# Machine-learning estimates for possibly hypothetical materials

When Rb$_2$CuZnBr$_6$ (I4/mmm) is calculated with ML-r2SCAN+rVV10 (remark: without LO-TO splitting), the highest-frequency Γ mode without LO–TO splitting is 260 cm⁻¹.
When RbKPdTeO$_5$ (P$\bar{1}$) is calculated with ML-r2SCAN meta-GGA (remark: without LO-TO splitting), the highest-frequency Γ mode without LO–TO splitting is 699 cm⁻¹.
We ran ML-HSE06 hybrid DFT on SrAl$_2$Se$_4$ (Ama2) (remark: without LO-TO splitting) and found that its highest-frequency Γ mode without LO–TO splitting is 427 cm⁻¹.
We ran ML-r2SCAN meta-GGA on NaAgIn2O4 (P63/mmc) (remark: without LO-TO splitting) and found that its highest-frequency Γ mode without LO–TO splitting is 623 cm⁻¹.